The following values are all machine-learning estimates of the named functional's results, rather than calculations or measurements. Some random noise has been added.

In the ML-r2SCAN description of the Cr interstitial at the interface that SiGe(001) forms with In (remark: an idealized interface), the segregation energy per dopant atom is -0.7 eV.
The ML-HSE06 number for the interstitial-to-cluster binding energy of an extra N atom between lattice sites trapped by the dopant-decorated vacancy As3V in germanium (remark: all defects neutral) is about 1.4 eV.
The sequential binding energy (energy with which the preformed neutral cluster holds one further neutral interstitial) for the complex formed when an interstitial Cu atom joins the InV cluster in Ge, according to ML-HSE06, is 2.8 eV.
For F at an interstitial site located at the Si(001)/ScB12 boundary (remark: an idealized interface), the solute segregation energy (energy with the dopant at its preferred interface site less that with it in the semiconductor) expected from ML-r2SCAN is -1.8 eV.
We consider a single Al interstitial at the interface between Sn and Si(110) (remark: an idealized interface), for which the ML-r2SCAN dopant segregation energy (positive if the dopant prefers the semiconductor interior to every interface site) is -2.09 eV.
Our ML-r2SCAN estimate of the work of separation (relaxed, with the impurity staying on whichever surface gives the lower energy) for Hf-ended orthorhombic perovskite-type SrHfO3(101) covered first with C at a coverage of 0.50 ML and then with NiAl(110) (remark: not checked against measurements) is 1.13 J/m².
Question: For Mg at a site normally held by Si at the buried interface of ScIn3-covered Si(001) (remark: an idealized interface), what is the segregation energy (negative when the best interface site is more stable than a site inside the semiconductor) in ML-r2SCAN? Answer: -2.9 eV.
For the segregation energy (minimum dopant energy over interface sites minus its energy within the semiconductor) of one Al atom in place of a host Si atom at the boundary between SiGe(001) and a film of amorphous Al0.9Mg0.1O1.45 (remark: an idealized interface; a learned potential made the glass), ML-r2SCAN yields -0.5 eV.
The ML-r2SCAN+rVV10 functional places the relaxed interfacial work of separation for the Au(001)/HfO2(-111) (baddeleyite structure) boundary decorated with 5.7e14 atoms/cm² of Mn (remark: this method failed a lab check: a work of adhesion's change between two substrates) at 1.48 J/m².
Based on ML-r2SCAN, the interface segregation energy (referenced to the dopant inside the semiconductor, negative if the best interface site attracts it) for the HfGe2/Si(110) heterointerface hosting the B_i defect (remark: an idealized interface) is estimated at -4.4 eV.
Note that the ML-r2SCAN dopant segregation energy for Te on the Ge sublattice at the Ge(110) face beneath a layer of Ag (remark: an idealized interface) is about -2.39 eV.
With ML-HSE06, the pair dissociation energy (energy needed to split the neutral pair into isolated neutral defects) for an extra Zn atom between lattice sites adjacent to Bi on the Sb sublattice in zinc-blende GaSb is 0.4 eV.
We report the ML-HSE06 neutral-pair binding energy for the Cl_i defect adjacent to one Ti atom in an interstitial position in cuprite Cu2O as 1.7 eV.
For a pair of adjacent defects in silicon comprising interstitial W and the Li interstitial, the pairing energy (isolated neutral defects minus neutral pair, positive if bound) expected from ML-HSE06 is 0.7 eV.
Checked the ML-HSE06 defect-pair binding energy (all species neutral, positive for attraction) for a defect pair in La2O3 (P-3m1) with the La monovacancy next to Ta at a site normally held by La and got 4.4 eV.
